- ordered Mg$_{0.25}$Cd$_{0.75}$Te (I-42m, No. 121), Mg-on-Cd antisite, in the growth limit that most favours this defect: ML-r2SCAN+rVV10 with HSE06 band edges (remark: further charges may be stable) formation energy with Fermi level in mid gap 0.0 eV
- lanthanum chloride (P6$_{3}$/m, No. 176), Zr-for-La substitution, in the growth limit that most favours this defect: ML-r2SCAN+rVV10 with HSE06 band edges (remark: further charges may be stable) formation energy with Fermi level in mid gap 0.8 eV
- ErVO4 (Pnma), O vacancy, in the growth that favours it most: ML-r2SCAN with HSE06 band edges (remark: further charges may be stable) formation energy with Fermi level in mid gap 0.7 eV
- Mg$_{2}$CdZnS$_{4}$ (I-42m, No. 121), S interstitial, in the growth limit that most favours this defect: ML-r2SCAN+rVV10 with HSE06 band edges (remark: further charges may be stable) formation energy with Fermi level in mid gap 1.6 eV
- SnCdTe$_{2}$ (Pmn2$_{1}$, No. 31), Te-on-Cd antisite, in the growth limit that most favours this defect: ML-r2SCAN+rVV10 with HSE06 band edges (remark: further charges may be stable) formation energy with Fermi level in mid gap 1.2 eV
- CdSnF$_{6}$ (R-3, No. 148), Y-for-Cd substitution, in the growth limit that most favours this defect: ML-r2SCAN with HSE06 band edges (remark: further charges may be stable) formation energy with Fermi level in mid gap -1.2 eV
- Zn$_{2}$HfO$_{4}$ (P4$_{3}$22, No. 95), S interstitial: an ML model of the study of a defect (r2SCAN, against HSE06's band edges) (remark: further charges may be stable) defect's formation energy in mid-gap, under the growth that favours it 3.4 eV
- α-cuprous aluminum tetrachloride, Fe-for-Al substitution, in the growth limit that most favours this defect: ML-r2SCAN with HSE06 band edges (remark: further charges may be stable) formation energy with Fermi level in mid gap 0.0 eV
- alpha-pentalithium aluminate, Pr-for-Li substitution, in the growth limit that most favours this defect: ML-r2SCAN with HSE06 band edges (remark: further charges may be stable) formation energy with Fermi level in mid gap 0.9 eV
- SiC (R3m), Al on C's site, in the growth that favours it most: ML-r2SCAN with HSE06 band edges (remark: further charges may be stable) formation energy with Fermi level in mid gap 7.4 eV
- Sr$_{3}$P$_{14}$ (P2$_{1}$/c, No. 14), H interstitial, in the growth limit that most favours this defect: ML-r2SCAN with HSE06 band edges (remark: further charges may be stable) formation energy with Fermi level in mid gap 1.3 eV
- Sr$_{2}$BiVO$_{6}$ (Cmc2$_{1}$, No. 36), Bi-on-Sr antisite, in the growth limit that most favours this defect: ML-r2SCAN with HSE06 band edges (remark: further charges may be stable) formation energy with Fermi level in mid gap 0.2 eV
- Mg$_{2}$ZnO$_{3}$ (Cmc2$_{1}$, No. 36), Li-for-Zn substitution, in the growth limit that most favours this defect: ML-r2SCAN with HSE06 band edges (remark: further charges may be stable) formation energy with Fermi level in mid gap 0.9 eV
- ZnTe (F-43m), As on Te's site, in the growth that favours it most: ML-r2SCAN with HSE06 band edges (remark: further charges may be stable) formation energy with Fermi level in mid gap -0.1 eV
- Ag2CdSiTeSe3 (Cm), interstitial H, in the growth that favours it most: ML-r2SCAN+rVV10 with HSE06 band edges (remark: further charges may be stable) formation energy with Fermi level in mid gap 1.5 eV
- Sr$_{2}$O(CN$_{2}$) (R-3m, No. 166), As-for-O substitution, in the growth limit that most favours this defect: ML-r2SCAN with HSE06 band edges (remark: further charges may be stable) formation energy with Fermi level in mid gap 2.8 eV
- ordered Sc$_{0.125}$Al$_{0.875}$N (Cm, No. 8), H interstitial, in the growth limit that most favours this defect: ML-r2SCAN with HSE06 band edges (remark: further charges may be stable) formation energy with Fermi level in mid gap 1.6 eV
- CaTiN$_{2}$ (P4/nmm, No. 129), Cr-for-Ti substitution, in the growth limit that most favours this defect: ML-r2SCAN with HSE06 band edges (remark: further charges may be stable) formation energy with Fermi level in mid gap 0.2 eV
- Mg$_{3}$Se$_{2}$S (Cc, No. 9), Ni-for-Mg substitution: an ML model of the study of a defect (r2SCAN+rVV10, against HSE06's band edges) (remark: further charges may be stable) defect's formation energy in mid-gap, under the growth that favours it 0.8 eV
- Bi$_{3}$ScTe$_{6}$ (P2$_{1}$/m, No. 11), Te monovacancy, in the growth limit that most favours this defect: ML-r2SCAN+rVV10 with HSE06 band edges (remark: further charges may be stable) formation energy with Fermi level in mid gap 1.0 eV
- BaRuTeO$_{5}$F$_{2}$ (Cc, No. 9), O monovacancy, in the growth limit that most favours this defect: ML-r2SCAN with HSE06 band edges (remark: further charges may be stable) formation energy with Fermi level in mid gap 1.2 eV
- silver indium tungstate (P2/c, No. 13), Sr-for-Ag substitution, in the growth limit that most favours this defect: ML-r2SCAN with HSE06 band edges (remark: further charges may be stable) formation energy with Fermi level in mid gap 0.3 eV
- MgAl2GeN4 (I-42m), interstitial Zn: an ML model of the study of a defect (r2SCAN, against HSE06's band edges) (remark: further charges may be stable) defect's formation energy in mid-gap, under the growth that favours it 4.9 eV
- NpTaO6 (C2/m), Ga on Np's site, in the growth that favours it most: ML-r2SCAN with HSE06 band edges (remark: further charges may be stable) formation energy with Fermi level in mid gap 3.6 eV
- alpha-lithium oxide, Mg-for-Li substitution, in the growth limit that most favours this defect: ML-r2SCAN with HSE06 band edges (remark: further charges may be stable) formation energy with Fermi level in mid gap 0.3 eV
- InGa$_{2}$P$_{3}$ (Cc, No. 9), P monovacancy, in the growth limit that most favours this defect: ML-r2SCAN with HSE06 band edges (remark: further charges may be stable) formation energy with Fermi level in mid gap 2.2 eV
- Ba$_{2}$GeAs$_{2}$ (P2$_{1}$/c, No. 14), Ti-for-As substitution, in the growth limit that most favours this defect: ML-r2SCAN+rVV10 with HSE06 band edges (remark: further charges may be stable) formation energy with Fermi level in mid gap 2.6 eV
- Li$_{7}$SbSe$_{2}$ (I4/mmm, No. 139), Li monovacancy, in the growth limit that most favours this defect: ML-r2SCAN with HSE06 band edges (remark: further charges may be stable) formation energy with Fermi level in mid gap 0.0 eV
- rubidium tantalate (C2/m, No. 12), Zr-for-Ta substitution, in the growth limit that most favours this defect: ML-r2SCAN with HSE06 band edges (remark: further charges may be stable) formation energy with Fermi level in mid gap 0.1 eV
- lanthanum diarsenide (P2$_{1}$/c, No. 14), Se-for-As substitution, in the growth limit that most favours this defect: ML-r2SCAN+rVV10 with HSE06 band edges (remark: further charges may be stable) formation energy with Fermi level in mid gap 0.9 eV
- HgIn4Sb4Te (R3m), Sb on Te's site, in the growth that favours it most: ML-r2SCAN+rVV10 with HSE06 band edges (remark: further charges may be stable) formation energy with Fermi level in mid gap 0.5 eV